# Output of a DFT surrogate for materials that may not exist

When the (010) surface of K3NaRh2O8 [C2/c] is calculated with ML-r2SCAN, the surface energy σ is 0.34 J/m2. When the (001) face of V6Zn4Ca5O24 [I4_122, tetragonal] is calculated with ML-r2SCAN, the surface energy σ is 0.95 J/m2. We ran ML-r2SCAN on the (0001) surface of YMgAl [P-62m] and found that its surface energy σ is 1.35 J/m2. When the (201) surface of CuGaSiTe2Se2 [C2] is calculated with ML-r2SCAN+rVV10, the surface energy σ is 0.54 J/m2.